# Learned estimates of DFT results for possibly hypothetical materials (not calculations)

- 60Ta2O5·28Sc2O3·12Al2O3 glass: ML-DFT-r2SCAN (remark: a learned potential made the glass) form. energy -3.09 eV atom⁻¹